Estimates from a network trained on simulations for real and hypothetical materials (not simulated directly).

When Fe$_{2}$HgO$_{2}$I$_{2}$ [C2/m] is calculated with ML-HSEsol, of the electrons alone, at long wavelengths, the refractive index is 2.31.

We ran ML-r2SCAN and r2SCAN+rVV10 on RbFe$_{2}$Se$_{3}$ [Cmcm] and found that its refractive index is 2.63.

We ran ML-r2SCAN on YGa$_{4}$Ir$_{3}$Se$_{4}$ [P2$_{1}$2$_{1}$2$_{1}$] and found that its refractive index is 3.95.

When Ba$_{2}$HgO$_{2}$Br$_{2}$ [C2/m] is calculated with ML-HSEsol, of the electrons alone, at long wavelengths, the refractive index is 1.87.

When V$_{3}$O$_{4}$N$_{2}$ [Pmn2$_{1}$] is calculated with ML-PBEsol+U, the refractive index is 3.67.

When BaIn$_{4}$FeTe$_{6}$ [P4/m] is calculated with ML-HSE06, the refractive index is 3.09.

We ran ML-HSE06 on silver thiophosphate [P$\bar{4}$3n] and found that its refractive index is 2.44.

We ran ML-r2SCAN on Li$_{4}$Be$_{3}$(PO$_{4}$)$_{3}$Br sodalite and found that its refractive index is 1.570.